Rough figures, taken from calculations and perturbed at random

baddeleyite-type HfO2, Al-Mg pair (Al_{Hf}–Mg_{Hf}) / approximate DFT-HSE06 (remark: the host may rearrange around Al_Hf–Mg_Hf(0)) / E_bind for neutral pair from neutral constituents (isolated defects minus complex) 1.46 eV